Compound	Space group	System	Functional	Remark	E(+1/0) - E_VBM [eV]
Ca₂FP	#141	P-site vacancy	ML-HSE06 hybrid DFT	further charges may be stable	2.11
MgSc2S4	Cm	interstitial Mg	ML-DD-RSH-CAM	further charges may be stable	2.65
BiIrSnTi	#216	Te dopant on a Bi site	ML-r2SCAN with HSE06 band edges	further charges may be stable	0.90
O₂Sr	#15	F dopant on an O site	ML-DD-RSH-CAM	further charges may be stable	2.51
Ru₂Si₃	#60	Zn dopant on a Si site	ML-HSE06 hybrid DFT	further charges may be stable	0.14
Cu2CdSiTe2Se2	Fmm2	Cr on Si's site	ML-HSE06 hybrid DFT	further charges may be stable	0.01
S₆SeSnTm₂W	#2	Se interstitial	ML-HSE06 hybrid DFT	further charges may be stable; 4f levels left out	0.35
Ge₇Si₂₅	#1	Sb dopant on a Ge site	ML-HSE06 hybrid DFT	further charges may be stable	1.05